Typical value at room temperature, ML-estimated Debye temperature Θ_D of As$_2$B$_4$Ca: 508 K
Typical value at room temperature, ML-estimated volume per atom V₀ of sodium permanganate: 14.38 Å³
Typical value at room temperature, ML-estimated bandgap of SrSc$_4$SeS$_6$: 2.3 eV
Typical value at room temperature, ML-estimated volume per atom V₀ of Tb$_4$Fe(SbS$_5$)$_2$: 20.8 Å³